Estimated by a model fitted to DFT

Within ML-DFT-HSE06, the Ti-Ag pair (Ti_Hf–Ag_Hf) in baddeleyite-type hafnium dioxide is found to have a complex binding energy (positive means attraction) for EF at midgap of 0.42 eV.
Within surrogate DFT-HSE06, a vacancy of O next to interstitial H in α-quartz SiO2 in P3221 is found to have a complex binding energy (positive means attraction) for V_O⁰ + Hᵢ⁰ ⇌ (V_O-Hᵢ)⁰ of 1.08 eV.
The Nb-Mg pair (Nb_In–Mg_Ga) in CuAu-I ordered InGaAs₂ (ordered arrangement of the alloy atoms) was studied in estimated DFT-HSE06, where its complex binding energy (positive means attraction) for Mg_Ga⁻ + Nb_In²⁺ ⇌ (Mg_Ga-Nb_In)⁺ equals 0.54 eV.
Within ML-estimated DFT-HSE06, the Cu-Sc pair (Cuᵢ–Sc_Zr) in monoclinic zirconium oxide is found to have a complex binding energy (positive means attraction) for Sc_Zr⁰ + Cuᵢ²⁺ ⇌ (Sc_Zr-Cuᵢ)²⁺ of 0.86 eV.
The Si-As pair (Si_Al–As_N) in w-aluminum nitride was studied in estimated DFT-HSE06, where its complex binding energy (positive means attraction) for EF at midgap equals 0.35 eV.
Interstitial Li next to interstitial vanadium (V, which isn't a vacancy) in diamond cubic Si in Fd-3m was studied in surrogate DFT-HSE06, where its complex binding energy (positive means attraction) for Liᵢ⁺ + vanadiumᵢ⁺ ⇌ (Liᵢ-vanadiumᵢ)²⁺ equals -0.05 eV.
The vacancy-P pair (V_O–P_Al) in α-aluminium oxide was studied in estimated DFT-HSE06, where its complex binding energy (positive means attraction) for P_Al⁰ + V_O⁰ ⇌ (P_Al-V_O)⁰ equals 1.51 eV.
The F-Al pair (Fᵢ–Al_Ga) in beta-gallia was studied in surrogate DFT-HSE06, where its complex binding energy (positive means attraction) for Al_Ga⁰ + Fᵢ⁻ ⇌ (Al_Ga-Fᵢ)⁻ equals 0.14 eV.
Within surrogate DFT-HSE06, B on Si's site next to Be on C's site in 4H-SiC in P63mc is found to have a complex binding energy (positive means attraction) for neutral defects of 2.02 eV.
The Co-Cu pair (Coᵢ–Cu_Ga) in alpha-gallium(III) nitride was studied in ML-DFT-HSE06, where its complex binding energy (positive means attraction) for Cu_Ga⁰ + Coᵢ²⁺ ⇌ (Cu_Ga-Coᵢ)²⁺ equals 1.85 eV.
Within ML-DFT-HSE06, the As-Al pair (As_Hf–Al_Zr) in HZO (HfZrO₄) in No. 7 (ordered arrangement of the alloy atoms) is found to have a complex binding energy (positive means attraction) for Al_Zr⁻ + As_Hf³⁻ ⇌ (Al_Zr-As_Hf)⁴⁻ of 0 eV.
Within ML-predicted DFT-HSE06, Ca on In's site next to Sn on Ga's site in InGaZnO4 in P2/m (an ordered alloy) is found to have a complex binding energy (positive means attraction) for neutral defects of 2.88 eV.
Within estimated DFT-HSE06, Al on Zn's site next to C on O's site in wurtzite ZnO in P63mc is found to have a complex binding energy (positive means attraction) for Al_Zn⁺ + C_O⁰ ⇌ (Al_Zn-C_O)⁺ of -0.11 eV.
Within surrogate DFT-HSE06, P on Ga's site next to interstitial Fe in zinc-blende GaAs in F-43m is found to have a complex binding energy (positive means attraction) for P_Ga²⁺ + Feᵢ⁰ ⇌ (P_Ga-Feᵢ)²⁺ of 0.1 eV.
Ba on Y's site next to interstitial Li in cubic Y2O3 in Ia-3 was studied in estimated DFT-HSE06, where its complex binding energy (positive means attraction) for Ba_Y⁰ + Liᵢ⁺ ⇌ (Ba_Y-Liᵢ)⁺ equals 0.17 eV.
Al on Ga's site next to Cd on Ga's site in zinc-blende GaP in F-43m was studied in estimated DFT-HSE06, where its complex binding energy (positive means attraction) for neutral defects equals 0.04 eV.
Within ML-DFT-HSE06, the W-Li pair (W_Sc–Li_Sc) in bixbyite scandium(III) oxide is found to have a complex binding energy (positive means attraction) for Li_Sc⁻ + W_Sc³⁺ ⇌ (Li_Sc-W_Sc)²⁺ of 1.18 eV.
S on Ge's site next to interstitial Ni in diamond-cubic Ge in Fd-3m was studied in ML-DFT-HSE06, where its complex binding energy (positive means attraction) for EF at midgap equals 0.38 eV.
The Fe-Ag pair (Fe_Ge–Ag_Ge) in rutile germanium oxide in No. 136 was studied in surrogate DFT-HSE06, where its complex binding energy (positive means attraction) for Ag_Ge⁻ + Fe_Ge⁻ ⇌ (Ag_Ge-Fe_Ge)²⁻ equals 0.56 eV.
The Mg-F pair (Mg_Hf–F_O) in hafnium orthosilicate (HfSiO₄) in No. 141 was studied in estimated DFT-HSE06, where its complex binding energy (positive means attraction) for F_O⁺ + Mg_Hf²⁻ ⇌ (F_O-Mg_Hf)⁻ equals 1.37 eV.